Calculated results with some random noise added

1. monoclinic hafnium(IV) oxide, Mg-Mg pair (Mg_Hf–Mg_Hf): approximate HSE06 (remark: the host may rearrange around Mg_Hf–Mg_Hf(-1)) binding energy (positive if they attract) (Mg_Hf(-1) + Mg_Hf(0) → Mg_Hf–Mg_Hf(-1)) 1.39 eV
2. α-gallium mononitride, S-Al pair (S_N–Al_Ga): approximate HSE06 binding energy (positive if they attract) (Fermi level at the valence band's top) -0.4 eV
3. beta-Ga2O3 (C2/m), vacancy of O next to a vacancy of O: approximate HSE06 binding energy (positive if they attract) (v_O(0) + v_O(0) → v_O–v_O(0)) -0.08 eV
4. low quartz (silicon(IV) oxide), Al-Al pair (Al_Si–Al_Si): approximate HSE06 binding energy (positive if they attract) (Al_Si(0) + Al_Si(+1) → Al_Si–Al_Si(+1)) 0.6 eV